Rough figures, taken from calculations and perturbed at random

## polar orthorhombic HfO2, diffusing Ta interstitials carrying total charge +2, unpaired electrons: 1
approximate r2SCAN results
remark: r2SCAN's barrier changed by +0.33 eV from the smaller supercell to the larger, so it may not be converged in the cell's size
activation energy for migration (along [0 0 1]): 2.2 eV

## InGaZnO4 (P2/m), Li on Zn's site next to a vacancy of O, an ordered alloy
approximate HSE06 results
distance of the +1/-1 level below the conduction band: 0.2 eV